crystal	symmetry	functional	Debye temperature T_D [K]
TaMgGaC	No. 186	ML-DFT (r2SCAN)	426
Ca6MoIr	Amm2	ML-r²SCAN+rVV10	211
CaNd2Ag6	P6/mmm	ML-DFT (r2SCAN)	169
Ba4PtCu	No. 124	ML-DFT (r2SCAN)	118
Si(SeO3)2	No. 205	ML-DFT (r2SCAN)	500
NiZn2Ga	No. 194	ML-DFT (r2SCAN)	379
VCu6B2As3H3O19	Cm	ML-DFT (r2SCAN)	484
LaYAgZn	P4mm	ML-DFT (r2SCAN)	222